Surrogate-model predictions

{"formula": "monoclinic zirconium dioxide", "case": "complex of an In-on-Zr substitution and an Al-on-Zr substitution", "xc": "ML-predicted HSE06 hybrid DFT", "complex binding energy for (Al_Zr-In_Zr)⁰ from Al_Zr⁰ + In_Zr⁰ (energy cost of separating the pair) [eV]": 1.53}
{"formula": "β-gallium(III) oxide", "case": "complex of a Se-on-O substitution and a N-on-O substitution", "xc": "ML-HSE06 hybrid DFT", "complex binding energy for (N_O-Se_O)⁺⁵ from N_O⁺³ + Se_O⁺² (energy cost of separating the pair) [eV]": -0.22}
{"formula": "w-aluminum nitride", "case": "complex of a N-site vacancy and a Mn-on-Al substitution", "xc": "ML-estimated HSE06 hybrid DFT", "complex binding energy for (Mn_Al-V_N)⁺² from Mn_Al⁺¹ + V_N⁺¹ (energy cost of separating the pair) [eV]": 0.8}
{"formula": "2H-molybdenum disulphide", "sg": "P6_3/mmc", "case": "complex of a S-site vacancy and a B-on-Mo substitution", "xc": "surrogate HSE06 hybrid DFT", "complex binding energy for (B_Mo-V_S)⁻¹ from B_Mo⁻¹ + V_S⁰ (energy cost of separating the pair) [eV]": 1.03}
{"formula": "rutile germania", "case": "complex of a Ge-site vacancy and a Lu-on-Ge substitution", "xc": "ML-estimated HSE06 hybrid DFT", "complex binding energy for (Lu_Ge-V_Ge)⁻³ from Lu_Ge⁻¹ + V_Ge⁻² (energy cost of separating the pair) [eV]": 0.57}
{"formula": "diamond cubic silicon", "sg": "Fd-3m", "case": "complex of Fe at an interstitial site and S on a lattice site", "xc": "ML-HSE06 hybrid DFT", "complex binding energy for (S_Si-Fe_i)⁺¹ from S_Si⁺¹ + Fe_i⁰ (energy cost of separating the pair) [eV]": 0.73}
{"formula": "sapphire (aluminum oxide)", "case": "complex of Cu at an interstitial site and a F-on-O substitution", "xc": "ML-HSE06 hybrid DFT", "complex binding energy for (F_O-Cu_i)⁺² from F_O⁺¹ + Cu_i⁺¹ (energy cost of separating the pair) [eV]": -0.23}
{"formula": "3C-silicon carbide", "case": "complex of a Ge-on-Si substitution and a C-on-Si antisite", "xc": "surrogate HSE06 hybrid DFT", "complex binding energy for (C_Si-Ge_Si)⁰ from C_Si⁰ + Ge_Si⁰ (energy cost of separating the pair) [eV]": 0.02}
{"formula": "zinc blende gallium(III) arsenide", "case": "complex of Li at an interstitial site and a Sc-on-Ga substitution", "xc": "ML-estimated HSE06 hybrid DFT", "complex binding energy for EF = Ev + Eg/2 (energy cost of separating the pair) [eV]": 0.07}
{"formula": "Si2N2O", "sg": "Cmc21", "case": "Te on O's site next to a vacancy of N", "xc": "surrogate HSE06 hybrid DFT", "complex binding energy for (Te_O-V_N)⁻³ from Te_O⁻² + V_N⁻¹ (energy cost of separating the pair) [eV]": 0.91}
{"formula": "wurtzite ZnO", "sg": "P63mc", "case": "Se on O's site next to a vacancy of Zn", "xc": "ML-HSE06 hybrid DFT", "complex binding energy for neutral pair from neutral constituents (energy cost of separating the pair) [eV]": 2.85}
{"formula": "quartz (silicon dioxide)", "sg": "P3_221", "case": "complex of a Zr-on-Si substitution and an Ag-on-Si substitution", "xc": "ML-HSE06 hybrid DFT", "complex binding energy for (Ag_Si-Zr_Si)⁺¹ from Ag_Si⁺¹ + Zr_Si⁰ (energy cost of separating the pair) [eV]": 0.69}
{"formula": "wurtzite gallium(III) nitride", "case": "complex of the N self-interstitial and a K-on-Ga substitution", "xc": "ML-estimated HSE06 hybrid DFT", "complex binding energy for (K_Ga-N_i)⁰ from K_Ga⁻¹ + N_i⁺¹ (energy cost of separating the pair) [eV]": 2.03}
{"formula": "HfZrO4", "sg": "Pc", "case": "Ag on Hf's site next to Li on Zr's site, an ordered alloy", "xc": "ML-HSE06 hybrid DFT", "complex binding energy for n-type limit, EF = Ec (energy cost of separating the pair) [eV]": -1.01}
{"formula": "cubic cerium dioxide", "case": "complex of Co at an interstitial site and an As-on-O substitution", "xc": "surrogate HSE06 hybrid DFT", "complex binding energy for (As_O-Co_i)⁺⁴ from As_O⁺² + Co_i⁺² (energy cost of separating the pair) [eV]": 0.3}
{"formula": "IGZO (InGaZnO4)", "sg": "P2/m", "case": "complex of Cr at an interstitial site and a Sb-on-Ga substitution, an ordered alloy", "xc": "ML-predicted HSE06 hybrid DFT", "complex binding energy for (Sb_Ga-Cr_i)⁺⁵ from Sb_Ga⁺² + Cr_i⁺³ (energy cost of separating the pair) [eV]": -1.88}
{"formula": "CaF2", "sg": "Fm-3m", "case": "Na on Ca's site next to W on Ca's site", "xc": "surrogate HSE06 hybrid DFT", "complex binding energy for (Na_Ca-W_Ca)⁻² from Na_Ca⁻¹ + W_Ca⁻¹ (energy cost of separating the pair) [eV]": -0.26}
{"formula": "hafnia (HfO2)", "sg": "Pca2_1", "case": "complex of Fe at an interstitial site and an Y-on-Hf substitution", "xc": "ML-estimated HSE06 hybrid DFT", "complex binding energy for (Y_Hf-Fe_i)⁻³ from Y_Hf⁻¹ + Fe_i⁻² (energy cost of separating the pair) [eV]": 0.03}
{"formula": "h-BN", "sg": "P63/mmc", "case": "interstitial Be next to interstitial Cr", "xc": "ML-predicted HSE06 hybrid DFT", "complex binding energy for neutral pair from neutral constituents (energy cost of separating the pair) [eV]": 1.22}
{"formula": "zinc blende indium(III) phosphide", "case": "complex of a Li-on-In substitution and a B-on-In substitution", "xc": "ML-predicted HSE06 hybrid DFT", "complex binding energy for (B_In-Li_In)⁻¹ from B_In⁰ + Li_In⁻¹ (energy cost of separating the pair) [eV]": 0.14}
{"formula": "sphalerite-type cadmium telluride", "case": "complex of a Cl-on-Te substitution and a Br-on-Te substitution", "xc": "ML-HSE06 hybrid DFT", "complex binding energy for n-type limit, EF = Ec (energy cost of separating the pair) [eV]": 0.1}
{"formula": "alpha-stannous oxide", "case": "complex of a W-on-Sn substitution and a C-on-O substitution", "xc": "estimated HSE06 hybrid DFT", "complex binding energy for EF = Ev + Eg/2 (energy cost of separating the pair) [eV]": 0.63}
{"formula": "bixbyite indium(III) oxide", "case": "complex of H at an interstitial site and a Se-on-O substitution", "xc": "ML-estimated HSE06 hybrid DFT", "complex binding energy for neutral pair from neutral constituents (energy cost of separating the pair) [eV]": 0.13}
{"formula": "cubic diamond (carbon)", "case": "complex of Cu at an interstitial site and vanadium on a lattice site", "xc": "ML-estimated HSE06 hybrid DFT", "complex binding energy for (vanadium_C-Cu_i)⁰ from vanadium_C⁰ + Cu_i⁰ (energy cost of separating the pair) [eV]": 2.35}